PbTi0.25Sn0.75O3/NaSbO3 (substrate: PbTiO3(001)) by an ML model of a dielectric-dependent hybrid + spin-orbit coupling (remark: this method failed a lab check) -> band offset VBM(PbSn0.75Ti0.25O3) − VBM(NaSbO3) 1.37 eV
O1 P1 Y1 Zn1 (R-3m, rhombohedral), H_{i} defect by an ML model of the study of a defect (r²SCAN, against HSE06's band edges) (remark: further charges may be stable) -> defect formation energy E_f (E_F at midgap, most favorable chemical potentials) 0.77 eV
RhNi (Pmma), (100) surface by ML-r²SCAN -> work function φ 4.99 eV
Al1 B18 La3 V5 (R-3m, rhombohedral), (02-27) surface by an ML model of the study of adsorption in HSE06 (starting from r²SCAN's structures) -> hybrid-DFT (HSE06) adsorption energy for *H -1.23 eV
O3 Rb1 Sb1 (R-3, rhombohedral) by ML-r²SCAN -> static dielectric constant ε_0 7.7
As2 Mg2 Sr1 (P-3m1, trigonal), H_{i} defect, defect formation energy minimized over growth conditions by ML-r²SCAN+rVV10 with HSE06 band edges (remark: further charges may be stable) -> defect formation enthalpy with the Fermi energy at midgap 1.66 eV
C6 N9 Na1 Rb2 (P6_3/m, hexagonal) by ML-r²SCAN -> electron band mass 0.98 m0
Fe1 Ir3 Mn4 (P4/mmm, tetragonal) by ML-r²SCAN -> ω_p 3.84 eV